These calculated values have been blurred a little, so none is exact

Formula & Symmetry & Case & Functional & Remark & Result \\
\hline
2H-AlN & - & Si–N defect pair (Si$_{Al}$–N$_{i}$) & approximate HSE06 & - & association energy (energy released on pairing) for (Si$_{Al}$–N$_{i}$)$^{0}$ from Si$_{Al}^{+}$ + N$_{i}^{-}$ 1.73 eV \\
α-quartz SiO$_2$ & - & C–C defect pair (C$_{O}$–C$_{O}$) & approximate HSE06 & C_O–C_O(-2) has rearranged away from the named sites & (-/2-) level relative to the valence band maximum 7.42 eV \\
ordered Hf$_{0.5}$Zr$_{0.5}$O$_2$ & Pc & H–O defect pair (H$_{i}$–O$_{i}$), ordered alloy & approximate HSE06 & - & association energy (energy released on pairing) for neutral defects 2.74 eV \\
monoclinic HfO2 & P21/c & S on O's site next to Zr on Hf's site & approximate HSE06 & - & (2+/0) level relative to the valence band maximum 1.54 eV \\